Output of a DFT surrogate for materials that may not exist.

Formula; Symmetry; Case; Functional; Remark; Result
intermetallic MnPd4Al5(001) slab; P4/mmm; -; ML-r²SCAN; -; r²SCAN adsorption energy of N -0.86 eV
Sc4TiZn5; Cmm2; -; ML-r²SCAN; -; G-modulus 46.6 GPa
thallium indium iodide (Tl2InI3); Immm; -; ML-r²SCAN+rVV10; -; hole effective mass m_p* 0.318 m_e
amorphous iron-niobium-molybdenum-boron (48 at.% Fe, 13 at.% Nb, 12 at.% Mo and 27 at.% B); -; -; ML-r²SCAN; a learned potential made the glass; energy of formation from the elements -0.02 eV/atom
solid solution of hafnium in tungsten at a temperature of 400 K; -; -; ML-r²SCAN; -; grain boundary segregation free energy -0.69 eV
intermetallic ZnLa; Cmcm; -; ML-r²SCAN; without LO-TO splitting; ω_max(Γ) 134 cm-1
Bi3Nb3TeO14; R3; evaluated at temperature T = 300 K; ML-r²SCAN; -; k_L (no isotope scattering) 1.30 W/(m K)
RuP2O6; C2/c; -; ML-r²SCAN; -; hole effective mass m_p* 6.3 m_e
non-crystalline arsenic-antimony-selenium (42 at.% As, 23 at.% Sb and 35 at.% Se); -; -; an ML model of a learned potential; -; mass per unit volume 4.92 g cm⁻³
silver gallium oxide; R-3m; N-on-O substitution; ML-r²SCAN with HSE06 band edges; further charges may be stable; trap level E_t − E_v (+/0) 0.22 eV
tantalum platinum carbide (Ta2Pt2C); P-3m1; (01-11) facet; ML-r²SCAN; -; electron work function 4.37 eV
hafnium zirconium gold nitride (Hf2ZrAuN); P4/mmm; neutral N vacancy, nitrogen-rich environment; ML-r²SCAN; -; formation energy E_f 4.39 eV
lanthanum cobalt carbide (La8Co2C); C2/m; -; ML-r²SCAN; -; ΔH_f -0.01 eV/atom
NaInTe; Cm; -; ML-r²SCAN+rVV10; -; G-modulus 10.5 GPa
Ir(001) on LaInO3(100) (orthorhombic perovskite structure); -; -; ML-r²SCAN+rVV10; this method failed a lab check; work of separation (WoS) 2.29 J/m²
1L-GeS in contact with Mo(110); -; -; ML-r²SCAN+rVV10; -; unrelaxed work of adhesion 4.21 J/m²
Nb5Ge3(101) contact to HfS3(001); -; -; ML-r²SCAN+rVV10 with HSE06 band edges; this method failed a lab check; E_c − E_F at the interface 0.11 eV
Sr7CdSn6Ir2O24; P2; -; ML-HSE06; -; predicted E_gap 1.56 eV
Al0.9375Ga0.0625P/ZnSe0.6875Te0.3125 heterostructure, strained to GaAs (001); -; -; ML-HSE06 + SOC; this method failed a lab check; conduction band offset ΔE_c (positive if lower in Al0.9375Ga0.0625P) 0.41 eV
F-43m AlP(100) on I-42m Cu2ZnGeS4(110); -; -; ML-r²SCAN+rVV10 with HSE06 band edges; -; valence band offset ΔE_v (positive if lower in Cu2ZnGeS4) -0.24 eV
Ca2MgCdFe2Se2O6; P1; -; ML-r²SCAN; -; B_0 93 GPa
CuBeGe2O6; C2/c; -; ML-r²SCAN+U; -; predicted E_gap 2.28 eV
MgInNS; R3m; -; ML-r²SCAN+rVV10; -; lattice contribution to the thermal conductivity at 300 K (directional average, single isotope per element, r2SCAN + BTE) 31.9 W/(m K)
intermetallic SrOsSn3; I4mm; -; ML-r²SCAN; -; bulk resistivity at room temperature 41.3 μΩ·cm